Learned estimates of DFT results for possibly hypothetical materials (not first-principles results):

We ran ML-HSE on AgSnGaF₆ (P3̄1c, no. 163) and found that its estimated band gap is 4.21 eV.

When YIn₃S₆ (R3, no. 146) is calculated with an ML model of an optimally tuned hybrid with spin-orbit coupling, the estimated band gap is 2.31 eV.